Li3As (0001) covered by Ti6O (10-11) / ML-r²SCAN+rVV10 (remark: this method failed a lab check) / ideal work of separation 1.62 J m-2